Estimates, from a fitted model

# ML-estimated formation enthalpy [eV/atom]; ML-estimated bulk modulus [GPa]; ML-estimated highest zone-center phonon frequency [cm-1]
Fe1 O4 Se1 is -1.18, 55, 937
Mg3 Pb2 is -0.15, 38, 204
F11 O1 Sb1 V2 is -2.64, 15, 952
Ga9 Te2 is -0.19, 45, 229
Cd1 Pt1 is -0.38, 150, 161
Cl5 K1 Pd2 is -1.08, 17, 366
Bi1 Eu1 O3 is -2.44, 110, 554
Cl1 F2 K1 O2 is -1.07, 14, 917
BAsF8 is -2.46, 10, 1148
Cl4 Sn1 is -1.07, 8, 402
SiC0.99B0.01 is -0.35, 220, 888
MnBPd is -0.33, 150, 573
V5 Zn3 is -0.08, 140, 312
Mn5CaO6 is -2.22, 140, 468
Al3S4 is -1.28, 90, 479
Ni2 Sn3 is -0.25, 110, 232
Ce5Mn24Tl is -0.14, 80, 279
Al0.95Y0.05N (space group #186) is -1.63, 190, 814
La1 Ni1 is -0.27, 53, 154
Y0.2Gd0.8CoO2.968 is -2.63, 190, 681
Cu1 I2 is -0.23, 18, 184
KVO2F2 is -2.71, 32, 955
Li12 S3 Ti2 is -0.74, 31, 428
Cu0.465Ni0.465S is -0.39, 90, 380
Ga2 H8 Mg1 is 0.00, 12, 2115
Cr1 Li2 S4 is -0.94, 26, 513
Al2Au0.3Pt0.7 is -0.73, 140, 316
As1 Br1 O1 is -0.94, 16, 701
SmGaBr2 is -1.60, 26, 211
Rb2 S2 Te1 is -0.95, 18, 351
CsIO2 is -1.10, 21, 713
CdBi is 0.01, 35, 110